Values estimated by a neural network for materials that may not exist (not first-principles results).

With ML-r²SCAN+SOC, we obtain for C14H14Cl2HgN2O [P-1] a hole-band spin splitting of 0.00 meV.
Calculations on FrCdO3C3N3 [Pnma] with ML-r²SCAN+SOC yield a hole-band spin splitting of 0.00 meV.
Calculations on C10H4Br4N2O2 [C2/c] with ML-r²SCAN+SOC yield a hole-band spin splitting of 0.00 meV.
Calculations on LiTlHTaO3 [C2] with ML-r²SCAN+SOC yield a hole-band spin splitting of 7.72 meV.
With ML-r²SCAN+SOC, we obtain for Ga2LiKCl4 [P3m1] a hole-band spin splitting of 0.38 meV.
Calculations on OsRuNaKO6 [P63mc] with ML-r²SCAN+SOC yield a hole-band spin splitting of 0.76 meV.
With ML-r²SCAN+SOC, we obtain for SnIn2Br8 [C2/m] a hole-band spin splitting of 0.00 meV.
Calculations on Sn24H34Se2O10 [P-1] with ML-r²SCAN+SOC yield a hole-band spin splitting of 0.00 meV.